Rough figures, taken from calculations and perturbed at random

At the approximate HSE06 level, a N self-interstitial complexed with an As-on-N substitution (N(i)–As(N)) in wurtzite GaN (remark: As_N–N_i(-1) is lower with its parts further apart) shows an E_bind ((As(N)-N(i))^{-1} formed from As(N)^{0} + N(i)^{-1}, positive if bound) of -0.56 eV.
According to approximate HSE06, B on Si's site next to Ti on Hf's site in HfSiO4 (space group I41/amd) has an E_bind ((B(Si)-Ti(Hf))^{-1} formed from B(Si)^{-1} + Ti(Hf)^{0}, positive if bound) of -0.02 eV.
At the approximate HSE06 level, an In-on-Zn substitution complexed with an Al-on-Zn substitution (In(Zn)–Al(Zn)) in wurtzite ZnO (space group P63mc) shows an E_bind (Fermi level in the middle of the gap, positive if bound) of -0.27 eV.
At the approximate HSE06 level, a Mo vacancy complexed with a P-on-S substitution (V(Mo)–P(S)) in 2H-MoS2 (space group P63/mmc) (remark: P_S–v_Mo(0) can rearrange into a lower defect; P_S–v_Mo can rearrange into a lower defect) shows an E_bind ((P(S)-V(Mo))^{0} formed from P(S)^{-1} + V(Mo)^{0} + h⁺, positive if bound) of 1.73 eV.